compound	space group	system	theory	remark	result
CdAg$_2$GeTe$_3$Se	Cm, #8	H at an interstitial site	an ML model of the study of a defect (r2SCAN+rVV10, against HSE06's band edges)	further charges may be stable	defect formation energy at mid-gap under the most favorable growth conditions 1.5 eV
ZrHfO$_4$	P$\bar{4}$m2, #115	N at an interstitial site	an ML model of the study of a defect (r2SCAN, against HSE06's band edges, with one trapped carrier's self-interaction removed)	further charges may be stable	defect formation energy at mid-gap under the most favorable growth conditions 4.9 eV
InSiTe3	C2/m	Mo on Te's site, in the growth that favours it most	ML-r2SCAN+rVV10 with HSE06 band edges	further charges may be stable	formation energy for E$_F$ in the middle of the band gap 4.0 eV
La2HgS4	Pma2	La vacancy, in the growth that favours it most	ML-r2SCAN+rVV10 with HSE06 band edges	further charges may be stable	formation energy for E$_F$ in the middle of the band gap 1.9 eV
CaMgTe$_2$	P$\bar{4}$m2, #115	substitutional Al on the Ca site, in the growth that favours it most	ML-r2SCAN+rVV10 with HSE06 band edges	further charges may be stable	formation energy for E$_F$ in the middle of the band gap 0.4 eV
In3SbI8F4	Pcca	F vacancy, in the growth that favours it most	ML-r2SCAN+rVV10 with HSE06 band edges	further charges may be stable	formation energy for E$_F$ in the middle of the band gap 0.8 eV
Te$_3$H$_6$S$_2$O$_{11}$	P$\bar{1}$, #2	native O interstitial, in the growth that favours it most	ML-r2SCAN with HSE06 band edges	further charges may be stable	formation energy for E$_F$ in the middle of the band gap 1.5 eV
SiC	P3m1, #156	substitutional P on the C site, in the growth that favours it most	ML-r2SCAN with HSE06 band edges	further charges may be stable	formation energy for E$_F$ in the middle of the band gap 1.2 eV
La$_2$Se$_3$O$_9$	Pnma, #62	substitutional Cl on the O site, in the growth that favours it most	ML-r2SCAN with HSE06 band edges	further charges may be stable	formation energy for E$_F$ in the middle of the band gap 1.3 eV
Al$_2$SrO$_4$	P2$_1$/c, #14	native Sr interstitial, in the growth that favours it most	ML-r2SCAN with HSE06 band edges	further charges may be stable	formation energy for E$_F$ in the middle of the band gap -0.7 eV
Mg$_2$GeSiAs$_4$	I$\bar{4}$, #82	substitutional Al on the Ge site, in the growth that favours it most	ML-r2SCAN with HSE06 band edges	further charges may be stable	formation energy for E$_F$ in the middle of the band gap 0.2 eV
TiZrCa$_2$Si$_2$O$_{10}$	P$\bar{1}$, #2	substitutional P on the Si site, in the growth that favours it most	ML-r2SCAN with HSE06 band edges	further charges may be stable	formation energy for E$_F$ in the middle of the band gap -0.9 eV
α-AlLi$_5$O$_4$	-	substitutional Ga on the Al site, in the growth that favours it most	ML-r2SCAN with HSE06 band edges	further charges may be stable	formation energy for E$_F$ in the middle of the band gap 0.0 eV
HgMg$_2$Se$_3$	Cc, #9	substitutional Al on the Mg site, in the growth that favours it most	ML-r2SCAN+rVV10 with HSE06 band edges	further charges may be stable	formation energy for E$_F$ in the middle of the band gap -0.3 eV
Ga$_7$In$_2$Sr$_6$N$_{13}$	P6$_3$mc, #186	N vacancy, in the growth that favours it most	ML-r2SCAN with HSE06 band edges	further charges may be stable	formation energy for E$_F$ in the middle of the band gap 0.5 eV
MgHg2S3	Imm2	Al on Mg's site, in the growth that favours it most	ML-r2SCAN+rVV10 with HSE06 band edges	further charges may be stable	formation energy for E$_F$ in the middle of the band gap -0.6 eV
PbLi$_2$O$_2$	C2/c, #15	substitutional Cu on the O site	an ML model of the study of a defect (r2SCAN, against HSE06's band edges, with one trapped carrier's self-interaction removed)	further charges may be stable	defect formation energy at mid-gap under the most favorable growth conditions 2.4 eV
La$_2$BaSi$_2$O$_7$H$_2$	P$\bar{1}$, #2	Si vacancy, in the growth that favours it most	ML-r2SCAN with HSE06 band edges	further charges may be stable	formation energy for E$_F$ in the middle of the band gap 3.0 eV
Ti$_3$Ce$_2$O$_{10}$	Cmmm, #65	Br at an interstitial site	an ML model of the study of a defect (r2SCAN+rVV10, against HSE06's band edges)	further charges may be stable	defect formation energy at mid-gap under the most favorable growth conditions 5.4 eV
Ag2HgSiSe4	Pmn21	Si vacancy, in the growth that favours it most	ML-r2SCAN with HSE06 band edges	further charges may be stable	formation energy for E$_F$ in the middle of the band gap 1.7 eV
Cu$_2$AgSbS$_4$	I$\bar{4}$2m, #121	substitutional Sn on the Sb site, in the growth that favours it most	ML-r2SCAN with HSE06 band edges	further charges may be stable	formation energy for E$_F$ in the middle of the band gap 0.4 eV
CdTmCsTe$_3$	Cmcm, #63	Cd vacancy, in the growth that favours it most	ML-r2SCAN+rVV10 with HSE06 band edges	further charges may be stable	formation energy for E$_F$ in the middle of the band gap 0.1 eV
CuNa$_2$AsS$_4$	C2, #5	substitutional Co on the As site, in the growth that favours it most	ML-r2SCAN with HSE06 band edges	further charges may be stable	formation energy for E$_F$ in the middle of the band gap 1.2 eV
ScN	Fm-3m	Fe on Sc's site, in the growth that favours it most	ML-r2SCAN with HSE06 band edges	further charges may be stable	formation energy for E$_F$ in the middle of the band gap 1.7 eV
AlScMgO$_4$	P2$_1$/m, #11	substitutional Li on the Mg site, in the growth that favours it most	ML-r2SCAN with HSE06 band edges	further charges may be stable	formation energy for E$_F$ in the middle of the band gap -0.2 eV
Al$_2$Te$_3$	Pna2$_1$, #33	native Te interstitial, in the growth that favours it most	ML-r2SCAN with HSE06 band edges	further charges may be stable	formation energy for E$_F$ in the middle of the band gap 1.4 eV
TiTlS$_4$	P2$_1$/c, #14	substitutional Cu on the Ti site, in the growth that favours it most	ML-r2SCAN with HSE06 band edges	further charges may be stable	formation energy for E$_F$ in the middle of the band gap 0.6 eV
HfLiSbS$_4$	Imma, #74	native Li interstitial, in the growth that favours it most	ML-r2SCAN with HSE06 band edges	further charges may be stable	formation energy for E$_F$ in the middle of the band gap 0.2 eV
Zn$_2$Sr$_2$As$_3$	C2/m, #12	substitutional N on the As site, in the growth that favours it most	ML-r2SCAN with HSE06 band edges	further charges may be stable	formation energy for E$_F$ in the middle of the band gap 2.4 eV
alpha-GaF$_3$	-	native Ga interstitial, in the growth that favours it most	ML-r2SCAN with HSE06 band edges	further charges may be stable	formation energy for E$_F$ in the middle of the band gap -0.6 eV
AgLaCaTe$_3$	P2$_1$/m, #11	substitutional F on the Te site, in the growth that favours it most	ML-r2SCAN+rVV10 with HSE06 band edges	further charges may be stable	formation energy for E$_F$ in the middle of the band gap 1.8 eV
SnIn$_2$O$_5$	Cmcm, #63	H at an interstitial site, in the growth that favours it most	ML-r2SCAN with HSE06 band edges	further charges may be stable	formation energy for E$_F$ in the middle of the band gap -0.7 eV